Machine-learning estimates for materials that may not exist (not first-principles results)

ML-HSE06 run on Si0.56Ta0.26Y0.18O1.75N0.19 glass (remark: a learned potential made the glass) finished: estimated electronic gap counting tail states = 4.37 eV
ML-r2SCAN run on scheelite HfGeO4, (110) face, from the bulk band edges finished: E_vac − E_VBM = 7.91 eV